Estimated by a model fitted to DFT

InGaZnO4 (space group P2/m), Si substituting for In next to a V_Ga vacancy, an ordered alloy
functional: ML-predicted HSE06
remark: shallow levels aren't counted
energy of the +1/-1 transition above the valence band top: 1.4 eV

baddeleyite (ZrO2), nearest-neighbor pair of Te replacing an O atom and Ba replacing a Zr atom
functional: ML-estimated HSE06
remark: shallow levels aren't counted
transition level above valence band (+4/+2): 1.32 eV

tetragonal SrTiO3, extra, interstitial C atom next to a Li interstitial
functional: estimated HSE06
remark: shallow levels aren't counted
transition level for +1/0 relative to the VBM: 3.03 eV

rutile TiO2 (space group P42/mnm), Lu_Ti-V_O complex
functional: ML-HSE06
remark: shallow levels aren't counted
+2/+1 level, VBM-referenced: 0.35 eV